Q: What does ML-HSEsol give for Hg₇InS₆Cl₅ (P-1) (remark: without LO-TO splitting)?
A: The ω_max(Γ) is 373 1/cm.

Task: estimate the ML-r2SCAN result for Ba6Sc2Ga4O15 (P2/c) (remark: without LO-TO splitting).
Answer: ω_max(Γ) 777 1/cm